compound & symmetry & functional & remark & result \\
\hline
α-cristobalite-type SiO$_2$ (101) with a Zn (0001) overlayer & - & ML-r²SCAN+rVV10 & this method failed a lab check & W$_{sep}$ 0.25 J m-2 \\
rhombohedral BaGa$_2$As$_2$O$_7$ & R32 & ML-HSE06 hybrid DFT & - & predicted bandgap energy 5.46 eV \\